Note: every value here is a machine-learned estimate of the named method's result; none was calculated or measured. Some random noise has been added.

The work of adhesion (energy per area to part the interface into relaxed surfaces, leaving the impurity where the energy is lower) for the W(110)/CaZrO3(001) interface with 3.3 F atoms per square nanometre (remark: not checked against measurements), according to estimated r2SCAN, is 1.6 J/m2.
Within the estimated r²SCAN+rVV10 approximation, the separation energy per unit area (after relaxation, impurity kept on the side that minimizes the energy) for the Ni(111)/rutile-type TiO2(101) stack with Zr at an areal density of 8.0 nm^-2 between the layers (remark: this method failed a lab check: a work of adhesion's change between two substrates) takes the value 3.30 J/m2.
Density functional theory with estimated r2SCAN puts the film-substrate work of separation (including relaxation, with the impurity remaining on the surface where it is more stable) for the Ir(111)/B-terminated VB2(0001) interface after the addition of 7.4e14 N atoms per square centimetre (remark: not checked against measurements) at 1.0 J/m2.
The estimated r²SCAN+rVV10 number for the interfacial work of separation (both surfaces relaxed, impurity retained by the one that binds it more strongly) of the Be(0001)/Nb-terminated NbB2(0001) junction incorporating an amount of S equivalent to 0.38 ML (remark: this method has passed no lab check, and failed one on pairs that react) is about 0.7 J/m2.
Entry for Ag(111) deposited over S at 0.38 monolayer coverage on YB6(111) (remark: this method has passed no lab check, and failed one on pairs that react): estimated r²SCAN+rVV10 relaxed work of separation = 0.6 J/m2.
The predicted work of separation after relaxation for the Tl(0001)-on-TaSi2(10-11) interface carrying B at a coverage of 0.86 ML (remark: this method has passed no lab check, and failed one on pairs that react), using estimated r²SCAN+rVV10, is about 1.1 J/m2.
For a layer of Cr(110) on a substrate of TiB(210) with F at a coverage of 0.17 ML sandwiched between them (remark: this method has passed no lab check, and failed one on pairs that react), the estimated r²SCAN+rVV10 relaxed interfacial work of separation is 3.2 J/m2.
In estimated r2SCAN, the interfacial work of separation associated with the Tl(0001)/BaWO4(001) junction incorporating an amount of P equivalent to 0.67 ML (remark: not checked against measurements) is 0.04 J/m2.
Next is the Ag(001)/Al-terminated Ti2AlN(0001) interface with 1.3e15 atoms/cm² of S (remark: not checked against measurements), where estimated r2SCAN puts the interfacial work of separation at 0.46 J/m2.
Evaluating the film-substrate work of separation (including relaxation, with the impurity remaining on the surface where it is more stable) for Pt(001) bonded to Sr-terminated SrHfO3(101) with O at 9.0 atoms per nm² in between (remark: this method failed a lab check: a work of adhesion's change between two substrates) with estimated r²SCAN+rVV10 gives 1.5 J/m2.
The short answer is that the estimated r2SCAN relaxed film-substrate work of separation for an overlayer of Sn(100) on HfGeO4(001) with S at a coverage of 0.20 ML at the buried interface (remark: not checked against measurements) is about 0.34 J/m2.
With the estimated r²SCAN+rVV10 functional, the interfacial work of separation for Pb(001) deposited over H at an areal density of 4.6 nm^-2 on YF3(001) (remark: this method failed a lab check: a work of adhesion's change between two substrates) works out to 0.4 J/m2.
